Surrogate-model predictions

With ML-r²SCAN+rVV10, we obtain for the Nb<sub>5</sub>Te<sub>4</sub>(110)/PdCu<sub>3</sub>(100) interface a work of separation of 1.76 J/m².
With ML-r²SCAN+rVV10, we obtain for the Re(0001)/Pr<sub>2</sub>O<sub>2</sub>S(01-11) interface (remark: this method failed a lab check: work of separation) a work of separation of 1.49 J/m².